Approximate values from a learned model for possibly hypothetical materials

Mg2SnSiP4 (space group P1), Mg vacancy
functional: ML-HSE06
remark: further charges may be stable
transition level above valence band (0/-1): 0.8 eV

TlSc$_{2}$SbO$_{7}$ (space group C2), Ge$_{Sb}$ defect
functional: ML-r2SCAN with HSE06 band edges
remark: further charges may be stable
transition level above valence band (0/-1): 1.0 eV

Ga$_{5}$In$_{5}$Te$_{6}$P$_{6}$ (space group Amm2), As$_{Te}$ defect
functional: ML-HSE06
remark: further charges may be stable
transition level above valence band (0/-1): 0.1 eV

BaPbF6 (space group Cmme), K on Ba's site
functional: ML-HSE06
remark: further charges may be stable
transition level above valence band (0/-1): 1.2 eV

Al$_{7}$InLa$_{8}$O$_{24}$ (space group Pm$\bar{3}$m), N$_{O}$ defect
functional: ML-r2SCAN with HSE06 band edges
remark: further charges may be stable
transition level above valence band (0/-1): 1.8 eV

CdZnO2 (space group Pna21), N on O's site
functional: ML-r2SCAN with HSE06 band edges
remark: further charges may be stable
transition level above valence band (0/-1): 1.5 eV

Nb$_{3}$Bi$_{7}$O$_{18}$ (space group P1), Fe$_{Nb}$ defect
functional: ML-HSE06
remark: further charges may be stable
transition level above valence band (0/-1): 0.4 eV

InMg$_{2}$AgS$_{4}$ (space group I$\bar{4}$2m), Mg$_{In}$ defect
functional: ML-HSE06
remark: further charges may be stable
transition level above valence band (0/-1): 0.4 eV

SnGa$_{4}$O$_{7}$ (space group Pmn2$_{1}$), Cr$_{Ga}$ defect
functional: ML-r2SCAN with HSE06 band edges
remark: further charges may be stable
transition level above valence band (0/-1): 3.8 eV

CsNb4Br11 (space group Pmma), O on Br's site
functional: ML-r2SCAN+rVV10 with HSE06 band edges
remark: further charges may be stable
transition level above valence band (0/-1): 1.0 eV

BiNiSc (space group F$\bar{4}$3m), Pb$_{Bi}$ defect
functional: ML-HSE06
remark: further charges may be stable
transition level above valence band (0/-1): 0.0 eV

chalcopyrite cadmium silicon phosphide, V$_{P}$ defect
functional: ML-DD-RSH-CAM
remark: further charges may be stable
transition level above valence band (0/-1): 1.1 eV